Estimates, from a fitted model

For each compound: ML-estimated refractive index; ML-estimated volume per atom [Å³]
Eu0.9Y0.1HF, 2.09 14.47
K0.9Na0.1FeS2O8, 1.69 13.56
Br2CdH6N2, 1.74 13.57
Ca2CuO6W, 2.13 11.61
LiS6ScSi2, 2.31 20.9
O12Rb2S3Zn2, 1.57 14.54
Ca0.9Cu0.1F2, 1.42 13.22
C2InKN2, 1.71 21.0
Fe2Ge3O12Sr3, 1.89 13.06
Ba3Al10Si6Se6S24, 2.20 23.7
AlLi2NaO15Si6, 1.54 12.29
BaKS7Si2Y, 2.16 24.7
Br4Cu2Hg, 2.18 26.7
FNbSe, 2.97 17.47
cubic Br6SnTl2 (Fm-3m), 2.09 31.8
I6SnTl2, 2.58 39.6
BaO4Tm2, 1.97 15.23
Be4KO7Sb, 1.72 10.03
AlNaS2, 1.98 22.0
Tl2PdS2, 3.65 23.4
FeH10I5N2O, 1.98 17.59
Si9HAuC2N14, 1.97 12.42
AlLiNa2O3, 1.57 11.71
BaO6Si2Zn, 1.71 13.37